At the ML-DFT (r2SCAN) level, the Cu host with Ba solute at T = 850 K shows an intergranular segregation free energy of -2.26 eV.
At the ML-DFT (r2SCAN) level, the Cu host with Au solute at T = 800 K shows an intergranular segregation free energy of -0.32 eV.
According to ML-DFT (r2SCAN), the Cu host with Fe solute at T = 400 K has an intergranular segregation free energy of -0.16 eV.
At the ML-DFT (r2SCAN) level, the Ir host with Mo solute at T = 750 K shows an intergranular segregation free energy of -0.15 eV.
At the ML-DFT (r2SCAN) level, the Ru host with V solute at T = 550 K shows an intergranular segregation free energy of -0.18 eV.
At the ML-DFT (r2SCAN) level, Tl in Ag at 800 K shows an intergranular segregation free energy of -0.23 eV.
According to ML-DFT (r2SCAN), Sr in Ni at 450 K has an intergranular segregation free energy of -2.21 eV.
According to ML-DFT (r2SCAN), the Rh host with C solute at T = 800 K has an intergranular segregation free energy of -0.73 eV.